Rough figures, taken from calculations and perturbed at random

Compound; Space group; Case; Theory; Remark; Result
monoclinic HfO2; -; Ca on Hf's site next to N on O's site; approximate HSE06; -; charge-conserving binding energy for Ca_Hf(-2) + N_O(-1) → Ca_Hf–N_O(-3) -0.88 eV
HfZrO4; Pc; Ga on Hf's site next to N on O's site, an ordered alloy; approximate HSE06; "Ga_Hf–N_O(-4) can rearrange into a lower defect; some electrons of Ga_Hf–N_O(-4) may be the host's own; the host may rearrange around Ga_Hf–N_O(-4); some electrons of Ga_Hf(-3) may be the host's own; the host may rearrange around Ga_Hf(-3)"; association energy for Ga_Hf(-3) + N_O(-1) → Ga_Hf–N_O(-4) -0.9 eV
alpha-quartz GeO2; P3121; phosphorus substituting for germanium beside a nitrogen atom occupying an oxygen site; approximate HSE06; -; binding energy associated with N_O(+1) + P_Ge(+1) → N_O–P_Ge(+2) -1.29 eV
wurtzite AlN; P63mc; complex of Li substituting for Al and a missing N atom; approximate HSE06; -; binding energy of the neutral pair 5.68 eV
alpha-GaN; -; 1NN complex of the Mn-on-Ga substitution with As substituting for N; approximate HSE06; -; energy released by the reaction As_N(0) + Mn_Ga(0) → As_N–Mn_Ga(0) 0.72 eV
ZnTe; F-43m; Na_int carrying total charge +1, zinc-blende; approximate r2SCAN; -; diffusion barrier (in all three dimensions) 1 eV
SiGe, ordered as zinc blende (the real alloy is random); -; Si vacancy; approximate HSE06; -; thermodynamic charge transition level (0/-1) from the valence band 0.04 eV
3C-SiC; -; -1 state of Sn(Si) diffusing via V(Si), unpaired electrons: 1; approximate HSE06; "The final single points moved r2SCAN's barrier by -0.13 eV, so it depends on the k-points, or on which electronic state a run finds; At the lowest form or the saddle a carrier is only weakly bound, and spreads over much of the supercell"; long-range migration barrier (in all three dimensions) 4.45 eV
alpha-Al2O3; -; one H atom in an interstitial position directly beside N on the O sublattice; approximate HSE06; -; binding energy associated with N_O(0) + H_i(+1) → N_O–H_i(+1) 0.1 eV
bulk 2H-MoS2; -; diffusing Cl interstitials carrying total charge +1; approximate r2SCAN; -; migration barrier (within the (0 0 1) plane) 0.18 eV
zinc-blende GaAs; -; Si-on-Ga substitution and As at a site normally held by Ga side by side; approximate HSE06; -; binding energy evaluated at the valence band's top -0.25 eV
zircon, ZrSiO4; -; nearest-neighbor pair of a vacant zirconium site and a V_O vacancy; approximate HSE06; v_O–v_Zr(-4) may not be converged; -2/-4 ionization level above the VBM 5.06 eV
wurtzite ZnO; -; Li_Zn-S_O complex; approximate HSE06; "Li_Zn probably holds its hole too weakly here; the host may rearrange around S_O(+2)"; pair binding energy (Li_Zn(-1) + S_O(+2) → Li_Zn–S_O(+1)) 1.96 eV
α-quartz SiO2; -; Sn at a site normally held by Si as a nearest neighbour of the C_O substitutional defect; approximate HSE06; -; binding energy (positive if they attract) (between neutral defects) 0.31 eV
crystalline InGaZnO4, with Ga and Zn ordered in rows; -; vacant O site beside a Sn atom occupying a Ga site; approximate HSE06; -; binding energy (positive if they attract) (Sn_Ga(+1) + v_O(+2) → Sn_Ga–v_O(+3)) -2.26 eV
zinc-blende BAs; -; Li in interstitial configuration [+1]; approximate r2SCAN; -; migration enthalpy (in all three dimensions) 1.12 eV
bixbyite In2O3; -; Hf occupying one In site as a nearest neighbour of Mo on the In sublattice; approximate HSE06; Hf_In–Mo_In(+4) may not be converged; +4/+3 ionization level above the VBM 0.98 eV
zinc-blende GaP; -; complex of N on the P site and a vacant Ga site; approximate HSE06; "N_P–v_Ga(+1) can rearrange into a lower defect; the host may rearrange around N_P–v_Ga(+1); N_P–v_Ga can rearrange into a lower defect; at or just beyond a band edge in HSE06"; transition level above valence band (+1/0) 0.01 eV
hexagonal La2O3; -; Y_La-V_O complex; approximate HSE06; -; 0/-2 thermodynamic level (from VBM) 5.33 eV
baddeleyite (ZrO2); -; single Y atom replacing Zr directly beside one C atom in place of a host O atom; approximate HSE06; -; -1/-3 ionization level above the VBM 3.08 eV
Y3Al5O12; Ia-3d; N migration by the interstitial mechanism, garnet, charge -1; approximate r2SCAN; -; activation energy for migration (along [1 1 -1]) 1.09 eV
CuAu-I ordered InGaAs2; -; nearest-neighbour pair of S occupying one As site and a vacancy left by a missing Ga atom, an ordered alloy; approximate HSE06; "S_As–v_Ga(0) may not be converged; v_Ga can rearrange into a lower defect"; binding energy with pair and constituents neutral 1.55 eV
beta-Ga2O3; -; S_O substitution next to a Sn_Ga substitution; approximate HSE06; "S_O–Sn_Ga(+5) may not be converged; S_O(+4) may not be converged; the host may rearrange around S_O(+4)"; pair binding energy (S_O(+4) + Sn_Ga(+1) → S_O–Sn_Ga(+5)) -1.97 eV
silicon; -; B_Si substitutional defect paired with Pt on the Si sublattice at nearest-neighbour distance; approximate HSE06; -; E(+1/0) − E_VBM 0.14 eV